crystal, theory, remark, total dielectric constant (electronic + ionic)
melt-quenched amorphous WAsSe (atomic ratio W:As:Se = 6:58:36), ML-DFT-r2SCAN, a learned potential made the glass, 13
melt-quenched amorphous CaAsSe (atomic ratio Ca:As:Se = 56:15:29), ML-DFT-r2SCAN, a learned potential made the glass, 15
melt-quenched amorphous GeTeSe (atomic ratio Ge:Te:Se = 27:22:51), ML-DFT-r2SCAN, a learned potential made the glass, 11
amorphous In70Al18Sn12 oxide, ML-DFT-r2SCAN, a learned potential made the glass, 15